Estimates from a network trained on simulations for possibly hypothetical materials (not calculations)

Calculations on LaMnNiGe₂ (P2₁/m) with ML-r²SCAN yield an abs((N_↑ − N_↓)/(N_↑ + N_↓)) at EF of 0.6 %.
With ML-r2SCAN+U shifted to the HSE06 gap, we obtain for Co₂FeO₂(CaO₃) (Pbam) a limiting efficiency of a 0.5-micrometre-thick solar cell based on the direct absorption spectrum of 11.7 %.